{"compound": "Al2O3-GeO2 glass (37.4 mol% GeO2, balance Al2O3)", "method": "ML-r2SCAN", "remark": "a learned potential made the glass", "static dielectric constant": 8.9}
{"compound": "Ba2Si6Te", "space_group": "Fm-3m", "system": "neutral Si vacancy (VSi), Si-rich limit", "method": "ML-r2SCAN", "formation energy [eV]": 0.29}
{"compound": "GaNiY3", "space_group": "C2/m", "method": "ML-r2SCAN", "bulk modulus [GPa]": 60}
{"compound": "CdCO3", "space_group": "R-3c", "system": "(10-14) surface", "method": "ML-r2SCAN+rVV10", "ionization energy [eV]": 6.64}